Estimated by a model fitted to DFT

We ran ML-estimated HSE06 on a nearest-neighbor pair of a N interstitial and Al on the Ge site in germanium and found that its Fermi-level-dependent binding energy at mid-gap is 0.95 eV.
We ran estimated HSE06 on the Al_Ga-W_Ga pair in wurtzite GaN and found that its energy lowering upon pairing, Al_Ga(0) + W_Ga(+2) → Al_Ga–W_Ga(+2) is -0.06 eV.
We ran ML-predicted HSE06 on a nearest-neighbor pair of Ca at a Ga site and C in place of one As atom in zinc-blende GaAs and found that its energy gain upon C_As(-1) + Ca_Ga(-1) → C_As–Ca_Ga(-2) is -0.04 eV.
When diffusing Si interstitials, q = +2 in zinc-blende ZnTe is calculated with ML-HSE06, the energy barrier for diffusion (excluding formation) is 0.71 eV.
When carbon at an oxygen site next to an extra, interstitial copper atom in rock-salt MgO is calculated with ML-predicted HSE06, the binding energy (positive if they attract) (Fermi level at the conduction band's bottom) is 1.07 eV.
We ran ML-estimated HSE06 on the Sc_Si substitutional defect with a single N vacancy as its nearest neighbour in beta-Si3N4 and found that its binding energy (positive if they attract) (Sc_Si(-1) + v_N(-1) → Sc_Si–v_N(-2)) is 0.79 eV.
We ran estimated HSE06 on an extra, interstitial Mn atom beside substitutional Ge on the Si sublattice in silicon (remark: shallow levels aren't counted) and found that its ε(+1/0) referenced to the valence band edge is 1 eV.
When the +1 state of In(i) in Ga2O3 (space group C2/m) (β-phase) is calculated with surrogate r2SCAN, the long-range migration barrier is 0.88 eV.